Approximate values from a learned model for real and hypothetical materials:

IrN3 (#187) by ML-r²SCAN → absorptive part of the interband relative permittivity at 1 eV 18.0
Ca2Ag4SnPF5 (#59) by ML-r²SCAN → absorptive part of the interband relative permittivity at 1 eV 2.53
ZrMnMg (#107) by ML-r²SCAN → absorptive part of the interband relative permittivity at 1 eV 33.8
La2Ru2In (#15) by ML-r²SCAN → absorptive part of the interband relative permittivity at 1 eV 31.5
Ta2MnCoIr2Sn2 (#83) by ML-r²SCAN → absorptive part of the interband relative permittivity at 1 eV 18.2
Pd8Sn2Sb (#71) by ML-r²SCAN → absorptive part of the interband relative permittivity at 1 eV 31.4
LaSnGe2 (P4/mmm) by ML-r²SCAN → absorptive part of the interband relative permittivity at 1 eV 43.3
Zr4TiSn3 (#25) by ML-r²SCAN → absorptive part of the interband relative permittivity at 1 eV 30.1